Neural-network predictions:

Formula, Symmetry, Functional, Result
La2InAg3, P63/mmc, ML-r2SCAN, absorption of a small sphere in water (400 to 700 nm) 24 μm²/μm³
Ba3B2O6, P-1, ML-r2SCAN, Debye temperature of the mean phonon frequency 803 K